ML-r²SCAN gives CaCu2Zn [R3m] a predicted bandgap energy of 0.00 eV. ML-r²SCAN gives LiMg3Nb4Au6 [Pm] a predicted bandgap energy of 0.00 eV. ML-r²SCAN+rVV10 predicts that AcO2 [#12] has a predicted bandgap energy of 3.89 eV. ML-r²SCAN+rVV10 gives Ca2SrSnO4 [#74] a predicted bandgap energy of 1.88 eV. ML-r²SCAN+rVV10 predicts that Sr2CaS3 [#62] has a predicted bandgap energy of 2.78 eV. ML-B3LYP predicts that MgTiO3 [R-3c] has a predicted bandgap energy of 4.55 eV. ML-r²SCAN predicts that Rb2InGaF6 [#225] has a predicted bandgap energy of 3.98 eV. ML-r²SCAN gives yttrium phosphate [#141] a predicted bandgap energy of 6.65 eV. ML-r²SCAN+rVV10 predicts that (O2)Bi2F6 [#64] has a predicted bandgap energy of 2.77 eV. ML-r²SCAN predicts that PdHfF6 [Fm-3m] has a predicted bandgap energy of 2.69 eV. ML-r²SCAN gives Ag3(O2)F2 [#12] a predicted bandgap energy of 0.00 eV. ML-r²SCAN+rVV10 gives Cs6TlH2Br3 [#12] a predicted bandgap energy of 1.73 eV.